Surrogate-model predictions for possibly hypothetical materials (not calculations).

ML-r2SCAN+rVV10 run on Mg2Sc2Te5 in #160 finished: Debye temperature Θ_D based on the mean phonon frequency ⟨ω⟩ = 273 K
ML-r2SCAN+rVV10 run on Ag3GaP2 in #122 finished: mass density = 6.81 g/cc
ML-GW (G₀W₀@HSE06) run on NiGeSb2 in I-42d finished: bandgap calculated with spin–orbit coupling (SOC) = 0.35 eV
ML-r2SCAN run on Y3Zr5Se3O12 in #164 finished: minimum lattice thermal conductivity κ_min = 1.04 W/m-K